Estimates from a network trained on simulations for real and hypothetical materials (not first-principles results):

interface of β-Al1.5In0.5O3 with β-Al0.75In0.25GaO3, strained to β-AlIn0.5Ga0.5O3 (−201) / an ML model of a dielectric-dependent hybrid + spin-orbit coupling (remark: this method failed a lab check) / ΔEv (β-Al1.5In0.5O3 relative to β-Al0.75In0.25GaO3) -0.1 eV
Cd2GeTe4 (I-4), (103) surface / ML-r2SCAN+rVV10 / surface energy γ 0.5 J m⁻²
rubidium thioarsenate(011) slab (Pnma), from the bulk band edges / ML-r2SCAN+rVV10 / ionisation energy 4.7 eV
I41/a BaMoO4(001) on Pnna GeAsSe(001) / ML-r2SCAN+rVV10 (remark: this method failed a lab check) / interface separation energy 0.3 J m⁻²
a-ZrO2 with a crystalline MoNiN2 overlayer / ML-r2SCAN meta-GGA (remark: a learned potential made the glass; this method failed a lab check) / metal gate effective work function 4.1 eV
zinc monoxide (P1), oxygen vacancy / ML-r2SCAN with HSE06 band edges (remark: further charges may be stable) / (0/-) CTL above the VBM 2.9 eV
InAu3O6 (P-1), interstitial gold / ML-HSE06 hybrid DFT (remark: further charges may be stable) / (0/-) CTL above the VBM 2.0 eV
AgIn2Te5As2P (R3), at a temperature of 300 K / ML-r2SCAN+rVV10 / κ_lat without phonon-isotope scattering 0.7 W/m·K
Pb3Ir2Nb2GdO12 (C2/c) / ML-r2SCAN+U / electron effective mass 0.9 mₑ
RbErO2(10-11)/Ge(111) junction / ML-r2SCAN+rVV10 (remark: this method failed a lab check) / interface separation energy 1.0 J m⁻²
BiAgGeS4 (I-4) / ML-r2SCAN meta-GGA / shear modulus of elasticity 12 GPa
Fm-3m Al(111) on P-3m1 Pr2O2S(01-11), fit 2 / ML-r2SCAN+rVV10 with HSE06 band edges (remark: this method failed a lab check; 4f levels left out) / Schottky barrier Φn 0.9 eV
interface of In0.375Al0.625P with In0.5Al0.375Ga0.125P, strained to GaAs (001) / ML-HSE06 + spin-orbit coupling (remark: this method failed a lab check) / ΔEc (In0.5Al0.375Ga0.125P relative to In0.375Al0.625P) 0.2 eV
PuBa (P63/mmc) / ML-r2SCAN+rVV10 / predicted bandgap 0.0 eV
Y6WO12(10-11) covered by tetragonal PbTiO3(100) / ML-r2SCAN+rVV10 with HSE06 band edges / ΔEv (PbTiO3 relative to Y6WO12) 1.0 eV
Cu(111) in contact with MoO3(100) / ML-r2SCAN+rVV10 (remark: this method failed a lab check) / work of interfacial separation per unit area 0.9 J m⁻²
W2VNb6 (C2/m), neutral vanadium vacancy, under vanadium-rich conditions / ML-r2SCAN meta-GGA / E_form 2.6 eV
hexagonal C(0001)/BaZrO3(100) junction / ML-r2SCAN+rVV10 (remark: this method failed a lab check) / interface separation energy 0.4 J m⁻²
Ti10FeSb8Pt (P-62m) / ML-r2SCAN meta-GGA / bulk modulus 108 GPa
LiCoO2(10-14)/Si3Ge(110) [diamond structure (100)] junction, lattice match 2 / ML-r2SCAN+rVV10 (remark: this method failed a lab check) / interface separation energy 1.9 J m⁻²
Mg3PdCa(211) slab (Pm-3n) / ML-DFT (PBEsol) / E_vac − EF 3.3 eV
P2O5 (Pnma) / ML-r2SCAN meta-GGA (remark: without LO-TO splitting) / highest optical phonon frequency at Γ 1410 cm⁻¹
MgCaNCl (P-1) / ML-r2SCAN+rVV10 (remark: without LO-TO splitting) / highest optical phonon frequency at Γ 611 cm⁻¹
Y5HfN6 (C2/m), (001) surface / ML-RPBE / adsorption energy of H2O calculated with the RPBE functional -1.0 eV
NiRh2Te6 (C2/m) / ML-r2SCAN meta-GGA / bulk modulus 61 GPa
Co2Si on AlGaN2(0001) / ML-r2SCAN with HSE06 band edges (remark: this method failed a lab check) / Schottky barrier Φn 1.8 eV
Nd4Ba3O9 (R3) / ML-r2SCAN meta-GGA / electron effective mass 0.7 mₑ
NdS(100)/Ba2ZrS4(001) / ML-r2SCAN+rVV10 with HSE06 band edges (remark: this method failed a lab check; 4f levels left out) / Schottky barrier Φn -0.7 eV
Ta5LaC6(001) slab (C2/m) / ML-r2SCAN meta-GGA / E_vac − EF 2.5 eV
Gd6WO12 (R-3) / ML-DD-r2SCANH with spin-orbit coupling / predicted bandgap 5.2 eV
CuZn2Ga (Fm-3m) / ML-r2SCAN meta-GGA / ΔHf 0.1 eV atom⁻¹
magnesium tin nitride (P63/mmc) / ML-r2SCAN meta-GGA (remark: without LO-TO splitting) / highest optical phonon frequency at Γ 645 cm⁻¹